hexagonal CsPbBSe3 (space group No. 194) by ML-r²SCAN+rVV10 (remark: without LO-TO splitting) => highest zone-center phonon 770 cm⁻¹
Na3TaSe3S (space group R3m) by ML-r²SCAN (remark: without LO-TO splitting) => highest zone-center phonon 398 cm⁻¹
PbInSeI (space group Pmn21) by ML-r²SCAN+rVV10 (remark: without LO-TO splitting) => highest zone-center phonon 150 cm⁻¹
monoclinic Mg8ZnCu3O12 (space group No. 11) by ML-r²SCAN (remark: without LO-TO splitting) => highest zone-center phonon 625 cm⁻¹